ML-r2SCAN+rVV10 with HSE06 band edges predicts that Fm-3m NiSi2(110) on F-43m BeSe(100) (remark: this method failed a lab check) has an Ec − EF at the interface of 2.0 eV. ML-r²SCAN predicts that amorphous SiO₂/HfO₂ with a mixed-oxide dipole layer (75% Sc, 25% La) (remark: a learned potential made the glass; this method failed a lab check; the HfO2 is largely crystalline) has a shift in threshold voltage of -0.28 V. ML-DD-RSH-CAM predicts that Cr on the Be site in beryllium zinc tin arsenide (BeZnSn₂As₄) (I-4, No. 82) (remark: further charges may be stable) has an ε(0/+) − Ev of 0.2 eV. ML-r2SCAN+rVV10 gives amorphous Ge18Se41Te41 (remark: a learned potential made the glass) a tensile modulus of 16 GPa. ML-HSE predicts that Th₂MgZnAs₂N₂ (Pccm, No. 49) has an estimated bandgap energy of 1.2 eV. ML-r2SCAN+U gives lithium iron bismuth bromide (LiFeBiBr₆) (P-31c, No. 163) a heat of formation of -1.0 eV per atom. ML-HSE06 with spin–orbit coupling gives the AlGaAs (Al fraction 0.8125)–GaAsP (P fraction 0.125) heterointerface, coherently strained to (001)-oriented GaAs (remark: this method failed a lab check) a valence band lineup (Al₀.₈₁₂₅Ga₀.₁₈₇₅As measured from GaAs₀.₈₇₅P₀.₁₂₅) of -0.4 eV. ML-r2SCAN with HSE06's shift gives Si₂₆.₆Al₁₀.₉O₄₈.₈N₁₃.₈ glass (remark: a learned potential made the glass; this method failed a lab check) an estimated optical band gap (Tauc) of 5.8 eV. ML-r²SCAN predicts that Sc₃Pd₄Sn intermetallic (Pbam, No. 55) has a shear modulus G of 35 GPa. ML-r²SCAN predicts that DyLa5Ag4 (P4/mmm) (remark: 4f levels left out) has an estimated bandgap energy of 0.0 eV. ML-r2SCAN with HSE06 band edges predicts that Sm on the Ag site in AgZnPO₄ (P2₁/c, No. 14) (under the most favorable growth conditions for the defect) (remark: further charges may be stable) has a defect formation energy at mid-gap of 3.3 eV. ML-r2SCAN+rVV10 with HSE06 band edges gives Tl (0001) in contact with TiO2-ended SrTiO₃ (001) an Ec − EF at the interface of 0.2 eV.